Pt, isolated Ni impurity
functional: ML-DFT-r2SCAN
enthalpy of dissolution of the solute from its elemental form: -0.39 eV

amorphous SiO2/HfO2 with an oxide layer of 50% Ag and 50% Sc
functional: ML-DFT-r2SCAN
remark: a learned potential made the glass; this method failed a lab check; the HfO2 is largely crystalline
ΔVT: -0.736 V

SnPd7(211) surface in Fm-3m
functional: ML-DFT-r2SCAN
surface energy γ: 1.62 J m-2

Zr2Te4O11Cl2 in I-4c2
functional: ML-r²SCAN+rVV10
effective mass of electrons: 1.54 m_0

Mg2P2O7 in C2/m, substitutional lithium on the magnesium site (Li_Mg)
functional: ML-r²SCAN with HSE06 band edges
remark: further charges may be stable
(0/-1) charge transition level above the VBM: 1.82 eV

Ti2InRbO6 in C2/c
functional: ML-DFT-r2SCAN
effective mass (holes): 4.9 m_0

glassy Ge–As–S (29 at.% Ge, 55 at.% As and 16 at.% S)
functional: an ML model of a learned potential
ρ: 4.41 g/cm^3

glassy Sn–Ge–Te–Se (5 at.% Sn, 33 at.% Ge, 40 at.% Te and 22 at.% Se)
functional: ML-r²SCAN+rVV10
remark: a learned potential made the glass
modulus of elasticity in tension: 22.8 GPa

DyScSi2Tc in P4/mbm
functional: ML-DFT-r2SCAN
G: 78 GPa

Cu5Si2O7 in Cc, neutral Si vacancy, Si-rich
functional: ML-DFT-r2SCAN
defect formation enthalpy ΔHf: 8.31 eV

PdCa3Ge3 in I-42m
functional: ML-DFT-r2SCAN
bulk modulus: 58 GPa

La4Rh3Zn in Pmm2, (100) surface
functional: ML-DFT-r2SCAN
workfunction: 2.74 eV